Values estimated by a neural network for materials that may not exist (not first-principles results).

We ran ML-r²SCAN on MgAl3B8 (Pca21) and found that its bulk modulus B is 173 GPa. When antisite Zn on the Se sublattice in orthorhombic ZnMoSeO6 (P21212) (in the growth regime where the defect forms most readily) is calculated with ML-r²SCAN+rVV10 with HSE06 band edges (remark: further charges may be stable), the formation energy ΔE_f with the Fermi level at the center of the bandgap is 3.07 eV. When trigonal MnSn8Se2 (P-3m1) is calculated with ML-r²SCAN+rVV10, the formation energy per atom is -0.14 eV/atom. We ran ML-r²SCAN on rhombohedral BaH3CI2O7 (R3) (remark: without LO-TO splitting) and found that its highest optical phonon frequency at Γ is 3498 1/cm.